Properties predicted by machine learning

When a V$_{S}$[0] center in monoclinic sodium rhodium neptunium sulfide Na$_2$Rh$_2$NpS$_6$ (space group C2/m) (S-rich) is calculated with ML-r2SCAN meta-GGA, the defect formation energy is 2.50 eV.
We ran ML-r2SCAN with hybrid band edges on a GaN channel with an a-Nd$_{0.6}$Hf$_{0.4}$O$_{1.7}$ dielectric (remark: a learned potential made the glass; this method failed a lab check; 4f levels left out) and found that its conduction band offset (insulator minus the semiconductor) is 1.67 eV.